- melt-quenched amorphous calcium-selenium-sulfur (25 at.% Ca, 62 at.% Se and 13 at.% S): ML-r²SCAN+rVV10 (remark: a learned potential made the glass) gravimetric density 3.90 g cm⁻³
- two-layer V2NiSe6 slab: ML-r²SCAN+rVV10 (remark: this method failed a lab check) separation work 0.365 J/m²
- Nd3TaO7 (C2221): ML-DFT (r2SCAN) K0 144 GPa
- amorphous W77Al16Zr7 oxide: ML-r²SCAN with HSE06's shift (remark: a learned potential made the glass; this method failed a lab check) predicted Tauc gap 4.13 eV
- melt-quenched amorphous germanium-arsenic-tellurium-selenium (33 at.% Ge, 4 at.% As, 51 at.% Te and 12 at.% Se): ML-r²SCAN+rVV10 (remark: a learned potential made the glass) elastic modulus 21.8 GPa
- SnMgP2 (No. 122), Ni_i, defect formation energy minimized over growth conditions: ML-r²SCAN+rVV10 with HSE06 band edges (remark: further charges may be stable) defect formation enthalpy with the Fermi energy at midgap 2.01 eV
- Ca5As2 (No. 2): ML-r²SCAN+rVV10 elastic shear modulus 21.0 GPa
- a-HfO2 with a Fe3W overlayer: ML-DFT (r2SCAN) (remark: a learned potential made the glass) W_sep (unrelaxed) 2.55 J/m²
- TiMgP2B3 (No. 166), (0001)-oriented surface: ML-DFT (r2SCAN) vacuum work function 4.53 eV
- Fe(110)/ML ZrS3 junction: ML-r²SCAN+rVV10 with HSE06 band edges (remark: this method failed a lab check) barrier height ΦBn 0.09 eV
- InAs(110) with a Gd5Si3 overlayer: ML-DFT (r2SCAN) interfacial energy γ -1.13 J/m²
- In4GeP2Te (No. 121), V_In^0, at the In-rich extreme: ML-r²SCAN+rVV10 defect formation energy 2.93 eV
- amorphous Si21Fe67B12: ML-DFT (r2SCAN) (remark: a learned potential made the glass) E_form -0.06 eV per atom
- melt-quenched amorphous Ti16.7Ge16.7O66.7: ML-r²SCAN+rVV10 (remark: a learned potential made the glass) gravimetric density 3.87 g cm⁻³
- HfTi2Ga3Pt18 (P4/mmm): ML-DFT (r2SCAN) electron-phonon resistivity at 300 K 28.2 μΩ cm
- a-ZrO2 with a LuMn overlayer: ML-DFT (r2SCAN) (remark: a learned potential made the glass) W_sep (unrelaxed) 4.05 J/m²
- CuGa (Cmcm), (041) surface: ML-DFT (r2SCAN) vacuum work function 4.44 eV
- TiO2(110) (brookite type)/Ba(110) interface: ML-r²SCAN+rVV10 with HSE06 band edges barrier height ΦBn 0.22 eV
- CeMn3Mg2S8 (No. 12): ML-hybrid DFT (HSE06) predicted bandgap energy 0.00 eV
- Al0.3125In0.6875P/Al0.3125In0.6875As, strained to GaAs (001): ML-HSE06 with spin–orbit coupling (remark: this method failed a lab check) ΔEv (first layer relative to the second layer) -0.64 eV
- AlSiSe3 (No. 162), (2-1-11)-oriented surface: ML-DFT (r2SCAN) γ_surf 0.22 J/m²
- MoZnN2 (No. 194): ML-DFT (r2SCAN) elastic shear modulus 115 GPa
- AuNa2Sb (No. 63), Mg_Na, defect formation energy minimized over growth conditions: ML-r²SCAN+rVV10 with HSE06 band edges (remark: further charges may be stable) defect formation enthalpy with the Fermi energy at midgap 0.44 eV
- amorphous Si86Mg14 oxynitride with 18% N: ML-DFT (r2SCAN) (remark: a learned potential made the glass) E_form -2.51 eV per atom